ML-HSE06 gives bromine on the oxygen site (Br_O) in titanium orthosilicate (TiSiO4) (space group F-43m) (remark: further charges may be stable) a (0/+1) donor level above the valence band of 3.80 eV. ML-r²SCAN predicts that the (110) surface plane of B6Er2Re (space group Pbam) has a work function φ of 3.77 eV. ML-r2SCAN+U+rVV10 gives AgCl6MnTl2 (space group I4/m) a formation energy from the elements of -1.15 eV per atom. ML-r²SCAN predicts that Na2HPd2Cl3 (space group P-4m2) has a ħω_p of 2.22 eV. ML-r2SCAN+rVV10 gives amorphous As44Ge9Se47 (remark: a learned potential made the glass) an energy of formation of -0.04 eV per atom. ML-r2SCAN+rVV10 predicts that a-C57H7La36 (1.936 g/cm3) (remark: a learned potential made the glass) has an energy of formation of -0.22 eV per atom. ML-r²SCAN predicts that amorphous SiO2/HfO2 with an oxide layer of 50% Ca and 50% Sm (remark: a learned potential made the glass; this method failed a lab check; the HfO2 is largely crystalline) has a change in threshold voltage of -0.722 V. ML-r2SCAN+rVV10 with HSE06 band edges predicts that the Zn2SnO4(010) [Imma] [spinel (110)]/HfO2(001) [P42/nmc] heterojunction has a valence band offset (Zn2SnO4 relative to HfO2) of 1.09 eV. ML-r2SCAN+rVV10 predicts that amorphous Si45Y38Mo17 oxide (remark: a learned potential made the glass) has a Young's modulus of 79 GPa. ML-r2SCAN+rVV10 with HSE06 band edges predicts that an YSe(100) [Fm-3m] contact to P2O5(100) [Pnma] (remark: this method failed a lab check) has an E_c − E_F at the interface of 0.63 eV. ML-r²SCAN gives Sc5As3Sr (space group P63/mcm) a ħω_p of 2.13 eV. ML-r²SCAN gives a-SiO2/(Tc,Ti)O_x/a-HfO2 (Tc:Ti = 50:50 in the interlayer) (remark: a learned potential made the glass; this method failed a lab check; the HfO2 is largely crystalline) a change in threshold voltage of -0.215 V.